# Estimates from a network trained on simulations (not simulated directly)

We ran ML-HSEsol on Li₂SnO₂ (space group #2) and found that its ΔHf is -1.7 eV atom⁻¹.